According to ML-HSE06, H₂O₇P₂Yb (C2/c) has an estimated band gap of 2.39 eV.